crystal & symmetry & method & valence-band hole effective mass [m_e] \\
\hline
Ga2SeS & P321 & ML-r2SCAN+rVV10 & 0.61 \\